Estimated by a model fitted to DFT

| compound | functional | remark | work of separation [J/m²] |
|---|---|---|---|
| Cmcm ScSi(001) on P-3m1 MgBr2(0001) | ML-estimated r2SCAN+rVV10 | this method failed a lab check: work of separation | 0.31 |
| I-42d CuAlS2(110) on F-43m YPtSb(110) | ML-estimated r2SCAN+rVV10 | - | 1.06 |
| orthorhombic AgCd2GaS4 (110)/triclinic HfZrO4 (101) [baddeleyite (-101)] junction | ML-estimated r2SCAN+rVV10 | - | 0.72 |
| tetragonal Pt2Si (101)/cubic FeNi3 (100) junction | ML-estimated r2SCAN+rVV10 | - | 3.46 |
| cubic FeNi3 (100)/cubic Ni3Si (110) junction | ML-estimated r2SCAN+rVV10 | - | 4.92 |
| hexagonal V2AlC (0001)/orthorhombic MoO3 (100) junction | ML-estimated r2SCAN+rVV10 | this method failed a lab check: work of separation | 3.29 |
| Na (110)/Ta-terminated Ta2N (0001) stack | ML-estimated r2SCAN+rVV10 | this method has passed no lab check, and failed one on pairs that react | 1.61 |
| cubic ScB12 (110)/rhombohedral CaCN2 (01-12) junction | ML-estimated r2SCAN+rVV10 | this method failed a lab check: work of separation | 1.43 |
| P63/mmc YSF(0001) on I222 Ag2BaSnSe4(010) | ML-estimated r2SCAN+rVV10 | - | 0.52 |
| tetragonal Nb3B2 (110)/cubic Pd16S7 (110) junction | ML-estimated r2SCAN+rVV10 | - | 4.31 |
| tetragonal LaOF (001)/monoclinic Al2O3 (100) junction | ML-estimated r2SCAN+rVV10 | - | 0.88 |
| cubic AlP (110)/orthorhombic K2SO4 (001) junction | ML-estimated r2SCAN+rVV10 | - | 0.52 |
| P63/mmc Co(0001) on Fd-3m Pd13Te3(111) | ML-estimated r2SCAN+rVV10 | - | 2.9 |
| tetragonal CrO2 (101)/orthorhombic PdGe (101) junction | ML-estimated r2SCAN+rVV10 | - | 1.53 |
| Fm-3m Pb(100) on C2/m NbAs2(001) | ML-estimated r2SCAN+rVV10 | - | 1.47 |
| Fm-3m MgSe(100) on Pm-3m CsAu(100) | ML-estimated r2SCAN+rVV10 | - | 0.43 |
| hexagonal Ti5Si3 (10-11)/tetragonal AgInSe2 (101) junction | ML-estimated r2SCAN+rVV10 | this method failed a lab check: work of separation | 2.55 |
| cubic YSe (100)/monoclinic TiO (201) junction | ML-estimated r2SCAN+rVV10 | - | 1.81 |
| trigonal TiSe2 (0001)/hexagonal NbB2 (0001) junction | ML-estimated r2SCAN+rVV10 | - | 2.54 |
| orthorhombic PbCl2 (001)/trigonal Mg3Sb2 (0001) junction | ML-estimated r2SCAN+rVV10 | - | 0.81 |
| monoclinic Cu2SnS3 (010)/cubic Cu3VSe4 (110) junction | ML-estimated r2SCAN+rVV10 | - | 0.87 |
| Cmcm YGe3(010) on P63mc KSnAs(10-10) | ML-estimated r2SCAN+rVV10 | this method failed a lab check: work of separation | 1.24 |
| tetragonal CoGa3 (001)/cubic ZrMo2 (100) junction | ML-estimated r2SCAN+rVV10 | - | 4.13 |
| tetragonal V3B2 (201)/orthorhombic LaYO3 (100) junction | ML-estimated r2SCAN+rVV10 | this method failed a lab check: work of separation | 2.36 |